# A fitted model's guesses for known or invented materials (not first-principles results)

ML-r²SCAN+rVV10 predicts that cubic TiRu(110) deposited on tetragonal AgLaOS(102) (remark: this method failed a lab check) has a work of separation (WoS) of 2.2 J/m2.

ML-r²SCANh predicts that TiMnO3 in No. 148 has an ε(0) of 22.

ML-DFT (r2SCAN) predicts that Al2Ga2MgSr in No. 164 has a plasma frequency ω_p of 5.8 eV.

ML-r²SCAN+U gives InPtFeO5 in No. 4 an estimated band-gap energy of 1.5 eV.